Estimated by a model fitted to DFT

We ran ML-r2SCAN+rVV10 on ZnSnAs2 (110) on top of KPrS2 (10-14) and found that its work of separation is 0.51 J/m².

When R-3c FeBO3(10-11) on Pnma SrCaSi(100) is calculated with ML-r2SCAN+rVV10, the work of separation is 2.15 J/m².

When Cmcm Nb2B3(111) on Pm-3m AuZn(100) is calculated with ML-r2SCAN+rVV10, the work of separation is 2.9 J/m².

We ran ML-r2SCAN+rVV10 on HfB12 (100) on top of VIr3 (110) and found that its work of separation is 5.37 J/m².

When Be (0001) in contact with KMgF3 (110) is calculated with ML-r2SCAN+rVV10 (remark: this method failed a lab check: a work of adhesion's change between two substrates), the work of separation is 0.55 J/m².

We ran ML-r2SCAN+rVV10 on TmAu (111) on top of InP (111)A (remark: this method failed a lab check: work of separation) and found that its work of separation is 2.4 J/m².

When I4/mmm WSi2(001) on F-43m BeSe(110) is calculated with ML-r2SCAN+rVV10 (remark: this method failed a lab check: work of separation), the work of separation is 0.77 J/m².

We ran ML-r2SCAN+rVV10 on SrSnO3 (010) on top of SmSF (001) and found that its work of separation is 1.15 J/m².

We ran ML-r2SCAN+rVV10 on As2Te3 (001) on top of PbS (111) and found that its work of separation is 0.39 J/m².

We ran ML-r2SCAN+rVV10 on Sn (101) on top of hexagonal CdSe (10-10) (remark: this method failed a lab check: work of separation) and found that its work of separation is 0.58 J/m².

We ran ML-r2SCAN+rVV10 on Bi2GeTe4 (0001) on top of Si (110) and found that its work of separation is 0.65 J/m².

We ran ML-r2SCAN+rVV10 on CoGe (100) on top of Rh (111) and found that its work of separation is 3.87 J/m².

We ran ML-r2SCAN+rVV10 on Cu6Sn5 (100) on top of ZrTe2 (0001) and found that its work of separation is 0.54 J/m².

When I4/mcm Ir3Si(101) on Pm-3m TiIr3(100) is calculated with ML-r2SCAN+rVV10, the work of separation is 5.73 J/m².

We ran ML-r2SCAN+rVV10 on β-W (100) on top of CdAs2O6 (10-10) (remark: this method failed a lab check: work of separation) and found that its work of separation is 4.62 J/m².

When AlTi4N3 (0001) on top of SrWO4 (001) is calculated with ML-r2SCAN+rVV10 (remark: this method failed a lab check: work of separation), the work of separation is 2.08 J/m².